# Neural-network predictions (not simulated directly)

ML-r2SCAN+U+rVV10 gives SbNiRh2O6 (space group P-3m1) an energy of the lowest non-ferromagnetic order relative to the ferromagnetic state of -4 meV per magnetic atom.